However they are worded, all statements below give machine-learned estimates of the named method's results, not calculations or measurements. Some random noise has been added.

What does ML-predicted HSE06 give for the binding energy of the complex (neutral defects, energy cost of separating the pair) of a Sc(i)-Pt(Si) pair in diamond cubic elemental silicon (Fd-3m, no. 227)? 1.9 eV.
In ML-predicted HSE06, the binding energy (positive if they attract) (between neutral defects) associated with a nearest-neighbor Mn_Si–Ti_i pair in 3C-carborundum (No. 216) is 2.8 eV.
ML-predicted r²SCAN+rVV10 predicts the relaxed film-substrate work of separation for In (101) on B-terminated aluminium diboride-structured TaB2 (0001) with 12.1 atoms/nm² of chromium trapped beneath the film (remark: this method has passed no lab check, and failed one on pairs that react) to be 3.2 J/m².
The ML-predicted r2SCAN data give the relaxed adhesion energy (work per area to split the interface, minimized over which surface keeps the impurity) for Al3Sc (111) on TiSi2 (001) (C49 type) with 2/3 ML of chlorine between them (remark: not checked against measurements) as 0.36 J/m².
Based on ML-predicted r2SCAN, the work of separation for Rh (001) bonded to SiC (10-10) (4H type) with 7.5 atoms of hydrogen per square nanometre in between (remark: not checked against measurements) is estimated at about 1.5 J/m².
Entry for an interface between amorphous HfO2 and Si3Ge (001) containing the niobium interstitial (remark: an idealized interface; a learned potential made the glass): ML-predicted r2SCAN solute segregation energy (energy with the dopant at its preferred interface site less that with it in the semiconductor) = -0.66 eV.
The ML-predicted HSE06 value of the binding energy (positive if they attract) (between neutral defects) for a pair made of a vanadium-for-Ge substitution and a Ba-for-Ge substitution in zinc-blende Si0.5Ge0.5 (F-43m, #216, ordered alloy structure) is 1.8 eV.
As for Ca at a substitutional site next to interstitial C in α-germanium, the binding energy (positive if they attract) (between neutral defects) with ML-predicted HSE06 comes out at about 2.36 eV.
For reference, the ML-predicted r2SCAN interfacial work of separation (both surfaces relaxed, impurity retained by the one that binds it more strongly) for a layer of Ru (0001) on a substrate of Si-terminated X1 oxyorthosilicate-structured La2SiO5 (010) with zirconium at 12.9 atoms per nm² sandwiched between them (remark: not checked against measurements) is 1.8 J/m².
Based on ML-predicted r²SCAN+rVV10, the relaxed separation work (lower of the values for leaving the impurity on the film or on the substrate) for β-YF3-structured YF3 (010) covered first with 7.2e14 atoms/cm² of fluorine and then with TiAl (101) (remark: this method failed a lab check: a work of adhesion's change between two substrates) is estimated at about 0.5 J/m².
